Estimates for ideal, clean interfaces

[estimated r2SCAN+rVV10] P63/mcm Zr5Si3(10-10) on P-6m2 NbN(10-11): work per unit area to separate the interface into two free surfaces = 3.6 J/m2
[estimated r2SCAN+rVV10] V(110) on CoSi2(110) (fluorite structure) (remark: this method has passed no lab check, and failed one on pairs that react): reversible work per unit area to separate the interface into two free surfaces = 4.6 J/m2